compound	functional	remark	formation energy [eV/atom]
amorphous Si66Y34 oxynitride with 18% N	ML-r²SCAN	a learned potential made the glass	-2.85
non-crystalline germanium-antimony-tellurium (50 at.% Ge, 7 at.% Sb and 43 at.% Te)	ML-r2SCAN+D3	a learned potential made the glass	0.06
amorphous Al67Si27Sc6 oxide	ML-r²SCAN	a learned potential made the glass	-3.10
non-crystalline germanium-arsenic-tellurium (26 at.% Ge, 16 at.% As and 58 at.% Te)	ML-r2SCAN+D3	a learned potential made the glass	0.08
amorphous Ge19As7Te58Se16	ML-r2SCAN+D3	a learned potential made the glass	0.03
non-crystalline gallium-germanium-arsenic-selenium (26 at.% Ga, 13 at.% Ge, 12 at.% As and 49 at.% Se)	ML-r2SCAN+D3	a learned potential made the glass	-0.37
non-crystalline Ta23.8Ge9.3O44.9N22.1	ML-r²SCAN	a learned potential made the glass	-2.03
non-crystalline gallium-germanium-silicon-tellurium-selenium (14 at.% Ga, 15 at.% Ge, 19 at.% Si, 41 at.% Te and 11 at.% Se)	ML-r2SCAN+D3	a learned potential made the glass	-0.10
non-crystalline Si22.2Ta12.5O44.4N20.9	ML-r²SCAN	a learned potential made the glass	-2.21
amorphous Si19S81	ML-r2SCAN+D3	a learned potential made the glass	-0.33
non-crystalline gallium-germanium-selenium-sulfur (6 at.% Ga, 7 at.% Ge, 63 at.% Se and 24 at.% S)	ML-r2SCAN+D3	a learned potential made the glass	-0.07
non-crystalline germanium-antimony-tellurium (33 at.% Ge, 56 at.% Sb and 11 at.% Te)	ML-r2SCAN+D3	a learned potential made the glass	0.03